Surrogate-model predictions

With ML-r2SCAN+rVV10, we obtain for the MoB(001)/Ta2Ni(101) interface a work of separation of 5.1 J m-2. Calculations on the Er(0001)/MgTi2O5(001) interface with ML-r2SCAN+rVV10 (remark: this method failed a lab check: work of separation) yield a work of separation of 2.8 J m-2. Calculations on the Bi(01-12)/NbRh3(110) interface with ML-r2SCAN+rVV10 yield a work of separation of 2.8 J m-2. With ML-r2SCAN+rVV10, we obtain for the Bi2TeO6(110)/La2Si2O7(001) interface a work of separation of 1.8 J m-2. Calculations on P42/mnm RuO2(101) on P6/mmm LaZn5(0001) with ML-r2SCAN+rVV10 yield a work of separation of 2.8 J m-2. With ML-r2SCAN+rVV10, we obtain for the ScPt3(100)/MgF2(100) interface (remark: this method failed a lab check: work of separation) a work of separation of 1 J m-2. Calculations on the Pt2Ge3(100)/TmIn3(100) interface with ML-r2SCAN+rVV10 yield a work of separation of 2.5 J m-2. With ML-r2SCAN+rVV10, we obtain for the LaZn(111)/SrGeTeO6(0001) interface (remark: this method failed a lab check: work of separation) a work of separation of 1.6 J m-2. Calculations on the NbAs(001)/Co2MnSi(110) interface with ML-r2SCAN+rVV10 yield a work of separation of 4.3 J m-2. With ML-r2SCAN+rVV10, we obtain for the TbHg(100)/Cu(111) interface a work of separation of 2.8 J m-2. Calculations on the Nb3Au(110)/SiO2(001) [P41212] interface with ML-r2SCAN+rVV10 (remark: this method failed a lab check: work of separation) yield a work of separation of 2.8 J m-2. Calculations on the SrSn2As2(0001)/Al(111) interface with ML-r2SCAN+rVV10 yield a work of separation of 0.7 J m-2. Calculations on the Pd7Se2(10-1)/BaMoO4(001) interface with ML-r2SCAN+rVV10 (remark: this method failed a lab check: work of separation) yield a work of separation of 0.8 J m-2. With ML-r2SCAN+rVV10, we obtain for P6/mmm VB2(10-11) on Pm-3m YZn(110) a work of separation of 2.9 J m-2. Calculations on C2/m Pt3Si(11-1) on Fm-3m Ni(111) with ML-r2SCAN+rVV10 yield a work of separation of 3.9 J m-2. Calculations on the ScAs(100)/ZrSiSe(001) interface with ML-r2SCAN+rVV10 yield a work of separation of 0.4 J m-2. With ML-r2SCAN+rVV10, we obtain for the Ta2C(10-10)/GaSb(100) interface (remark: this method failed a lab check: work of separation) a work of separation of 3.4 J m-2. Calculations on the YSF(10-10)/tetragonal BaTiO3(100) interface with ML-r2SCAN+rVV10 yield a work of separation of 0.5 J m-2. Calculations on the Au(111)/Ti2AlN(0001) interface with ML-r2SCAN+rVV10 yield a work of separation of 4.8 J m-2. With ML-r2SCAN+rVV10, we obtain for P-3m1 PtTe2(0001) on Pm-3m HoTl(111) a work of separation of 1.7 J m-2. With ML-r2SCAN+rVV10, we obtain for the La2Zr2O7(110)/Sr2PdO3(001) interface a work of separation of 1.1 J m-2. With ML-r2SCAN+rVV10, we obtain for the HfSi(001)/Y2BiO2(101) interface a work of separation of 2 J m-2. Calculations on the Cu2ZnSiTe4(001)/Cu3TaTe4(100) interface with ML-r2SCAN+rVV10 yield a work of separation of 0.9 J m-2. With ML-r2SCAN+rVV10, we obtain for the Mg(10-10)/NiTe2(0001) interface a work of separation of 1.1 J m-2. Calculations on Pm-3n Mo3Si(110) on F-43m BN(110) with ML-r2SCAN+rVV10 (remark: this method failed a lab check: work of separation) yield a work of separation of 2.4 J m-2. Calculations on the Al(110)/Cu3Sn(001) interface with ML-r2SCAN+rVV10 yield a work of separation of 1.8 J m-2. With ML-r2SCAN+rVV10, we obtain for the MnPt(110)/Rh(111) interface a work of separation of 4.5 J m-2. Calculations on the TiGe2(111)/ScAlN2(010) [wurtzite (10-10)] interface with ML-r2SCAN+rVV10 (remark: this method failed a lab check: work of separation) yield a work of separation of 1.9 J m-2. Calculations on the PtSn(10-10)/AlP(100) interface with ML-r2SCAN+rVV10 (remark: this method failed a lab check: work of separation) yield a work of separation of 1.9 J m-2. Calculations on the AlN(11-20)/B(11-20) interface with ML-r2SCAN+rVV10 yield a work of separation of 2.5 J m-2. Calculations on the Zr3Te(100)/YPd3(100) interface with ML-r2SCAN+rVV10 yield a work of separation of 3.4 J m-2. Calculations on the YB2(11-20)/ZrAl3(001) interface with ML-r2SCAN+rVV10 yield a work of separation of 2.6 J m-2.